Estimates for ideal, clean interfaces

With ML-predicted r2SCAN+rVV10, we obtain for the interface between Ta(110) and CeO2(111) (remark: this method failed a lab check: a work of adhesion's change between two substrates) a work of separation of 3.2 J/m^2.
Calculations on Fm-3m PbTe(110) on P-43m Cu3TaSe4(110) with ML-predicted r2SCAN+rVV10 yield a work of separation of 0.7 J/m^2.
Calculations on the ZrRu(100)/MgO2H2(0001) interface with ML-predicted r2SCAN+rVV10 (remark: this method failed a lab check: work of separation) yield a work of separation of 0.9 J/m^2.
Calculations on Pm-3n Nb3Sn(110) on Pbcn MgTe2O5(001) with ML-predicted r2SCAN+rVV10 (remark: this method failed a lab check: work of separation) yield a work of separation of 4.8 J/m^2.
With ML-predicted r2SCAN+rVV10, we obtain for the Re(10-10)/ZrAl3(001) interface a work of separation of 4.6 J/m^2.
With ML-predicted r2SCAN+rVV10, we obtain for the Nb2C(201)/NdZn(110) interface a work of separation of 3 J/m^2.
Calculations on F-43m CdSe(110) on R-3m B6As(10-11) with ML-predicted r2SCAN+rVV10 yield a work of separation of 1.4 J/m^2.
With ML-predicted r2SCAN+rVV10, we obtain for the ZrGeO4(112)/Ba2ZnN2(101) interface a work of separation of 0.9 J/m^2.
With ML-predicted r2SCAN+rVV10, we obtain for the Ni3C(01-12)/Bi4Te3(10-14) interface (remark: this method failed a lab check: work of separation) a work of separation of 2.5 J/m^2.
Calculations on the GaSb(100)/CaCl2(100) interface with ML-predicted r2SCAN+rVV10 yield a work of separation of 0.3 J/m^2.
Calculations on the BaPbO3(100)/CdZnTe2(100) [zincblende (110)] interface with ML-predicted r2SCAN+rVV10 yield a work of separation of 1.2 J/m^2.
With ML-predicted r2SCAN+rVV10, we obtain for the Ca2SnO4(010)/InGaN2(010) [wurtzite (10-10)] interface a work of separation of 1.7 J/m^2.
Calculations on the ZrB12(100)/AlGa3N4(010) [wurtzite (11-20)] interface with ML-predicted r2SCAN+rVV10 (remark: this method failed a lab check: work of separation) yield a work of separation of 3.3 J/m^2.
Calculations on Cmcm CrB(111) on Fm-3m Ir(100) with ML-predicted r2SCAN+rVV10 yield a work of separation of 5.4 J/m^2.
With ML-predicted r2SCAN+rVV10, we obtain for Ia-3 Y2O3(110) on F-43m ZnTe(110) a work of separation of 0.6 J/m^2.
Calculations on the Gd2BiO2(001)/Ba2PdF6(100) interface with ML-predicted r2SCAN+rVV10 (remark: this method failed a lab check: work of separation) yield a work of separation of 3.8 J/m^2.
With ML-predicted r2SCAN+rVV10, we obtain for the FeB(210)/TaN(10-10) [P-6m2] interface a work of separation of 2.2 J/m^2.
With ML-predicted r2SCAN+rVV10, we obtain for Pnma GdScO3(110) on R-3c Ga2O3(01-12) a work of separation of 2.2 J/m^2.
With ML-predicted r2SCAN+rVV10, we obtain for the Ba5Sb4(100)/GaAs(100) interface a work of separation of 1 J/m^2.
Calculations on the WC(10-10)/SrO(100) interface with ML-predicted r2SCAN+rVV10 (remark: this method failed a lab check: work of separation) yield a work of separation of 0.8 J/m^2.
Calculations on the Zr3Te(110)/Co2MnGa(110) interface with ML-predicted r2SCAN+rVV10 yield a work of separation of 4 J/m^2.
With ML-predicted r2SCAN+rVV10, we obtain for I41/a CaWO4(001) on R-3m RbSmO2(10-14) a work of separation of 0.8 J/m^2.
With ML-predicted r2SCAN+rVV10, we obtain for the PrH2(110)/β-W(110) interface a work of separation of 2.7 J/m^2.
With ML-predicted r2SCAN+rVV10, we obtain for the Er(10-10)/Al4CO4(010) interface (remark: this method failed a lab check: work of separation) a work of separation of 2.1 J/m^2.